Estimates, from a fitted model

Columns: ML-estimated energy gap [electronvolts]; ML-estimated polycrystalline shear modulus [GPa]; ML-estimated volume per atom [Å³ per atom]; ML-estimated thermal conductivity λ [W/(m K)]; ML-estimated ΔH_f [eV/atom]
SnZn$_{2}$SiP$_{4}$: 1.9, 47.4, 20.8, 11, -0.33
Zn$_{3}$Sn$_{2}$Ag$_{2}$S$_{8}$: 2.1, 21.2, 22.5, 1.2, -0.62
Gd$_{3}$Ag$_{2}$GeBi$_{13}$O$_{27}$: 3.0, 33.0, 15.71, 0.9, -1.66
GaIn$_{3}$Ho$_{3}$As$_{7}$: 0.8, 34.9, 23.9, 1.7, -0.81
Ag$_{3}$GaIn$_{2}$Te$_{6}$: 1.1, 15.4, 31.6, 1.1, -0.30
Fe$_{2}$S$_{0.06}$O$_{2.94}$: 2.1, 72, 10.18, 9, -1.70
Ag$_{2}$SnCs$_{2}$S$_{4}$: 2.8, 10.7, 29.3, 0.49, -0.83
HgTeCl$_{0.04}$I$_{0.96}$: 1.8, 9.2, 35.6, 0.38, -0.23
YbSe$_{0.28}$S$_{0.72}$: 1.2, 42.8, 23.6, 2.7, -2.34
Pb$_{0.59}$Si$_{0.41}$Se: 1.0, 14.7, 27.0, 0.62, -0.46
BaCe$_{0.3}$La$_{0.7}$Sn$_{2}$Se$_{6}$: 1.1, 20.1, 28.3, 0.44, -1.30
Nd4RbNb3Ti3O20: 3.3, 63, 13.35, 1.2, -3.33
PbI$_{1.5}$Br$_{0.5}$: 2.6, 7.3, 38.5, 0.44, -0.69
ZnC$_{2}$S$_{2}$N$_{2}$: 4.2, 8.8, 18.58, 2.5, 0.04
GaSiBrO: 3.1, 14.8, 22.6, 4.2, -1.41
rhombohedral KAs$_{0.96}$Sb$_{0.04}$F$_{6}$ (R$\bar{3}$): 7.3, 5.8, 14.51, 2.2, -2.61